Per our discussion, LaS3 has an ML-estimated electron work function of 4.8 eV.
At room temperature the ML-estimated fundamental gap of GePb2Se4 is approximately 0.64 electron-volts.
Gd4MgCo (F-43m) has an ML-estimated fusion temperature of approximately 1002 K.
The ML-estimated thermal conductivity κ of Al4Si2Te6As6O13 is 0.83 W/(m K).
It is well established that the ML-estimated band-gap energy of Pb0.9Sr0.1S is 0.95 eV.
// Co2TaHO5: ML-estimated formation enthalpy is -1.95 eV/atom
Ca2SiTe2S2's ML-estimated bandgap is 1.31 eV.
Ba0.92Ca0.08F2 datasheet
ML-estimated total thermal conductivity (typ.): 5.5 W/(m K)